Estimated by a model fitted to DFT

Formula, Space group, Case, Functional, Result
SiC, -, "Si-site Re with an adjacent Si vacancy carrying total charge -2, 3C", ML-estimated r2SCAN, migration energy 3.69 eV
wurtzite BeO, -, "Cl_O–V_O complex, q = +3", ML-r2SCAN, migration barrier 2.65 eV
ZnO, -, "interstitially diffusing Cu in the +2 charge state, wurtzite", estimated r2SCAN, diffusion barrier 0.53 eV
CdTe, -, "+3 state of Nb interstitial, zinc-blende", ML-predicted HSE06, energy barrier for diffusion (excluding formation) 1.32 eV
Sc2O3, -, "S_O with a neighbouring V_O carrying total charge +2, bixbyite", ML-predicted HSE06, kinetic barrier to long-range diffusion 1.87 eV
AlN, -, "B interstitial carrying total charge +1, wurtzite", surrogate r2SCAN, diffusion barrier 1.3 eV
θ-Al2O3, -, interstitial Sn atom in the +2 charge state, ML-predicted HSE06, activation energy for migration 1.26 eV
tetragonal SrTiO3, -, interstitial Ge atoms in charge state +2, surrogate r2SCAN, rate-limiting migration barrier 0.98 eV
zinc-blende InP, -, -1 state of interstitial N, ML-r2SCAN, rate-limiting migration barrier 1.55 eV
YOF, -, "Ta interstitial in the +5 charge state, rhombohedral", ML-HSE06, energy barrier for diffusion (excluding formation) 2.39 eV
GeO2, P3121, "B in interstitial configuration carrying total charge +3, α-quartz", estimated HSE06, activation energy for migration 0.9 eV
YF3, Pnma, "vacancy-mediated iodine diffusion, orthorhombic, on F's site, paired with a vacancy of F, charge -1", ML-predicted HSE06, diffusion barrier 2.25 eV
GaSb, -, "interstitially diffusing O [-2], zinc-blende", ML-estimated r2SCAN, migration barrier 1.6 eV
CaF2, -, "Re_int in the +1 charge state, fluorite-type", ML-estimated r2SCAN, migration barrier 1.71 eV
NiSi, -, "vacancy-mediated Sc_Si (V_Si partner), orthorhombic", surrogate r2SCAN, energy barrier for diffusion (excluding formation) 1.89 eV
anatase TiO2, -, mobile interstitial F carrying total charge +1, ML-predicted r2SCAN, hopping barrier for long-range diffusion 1.63 eV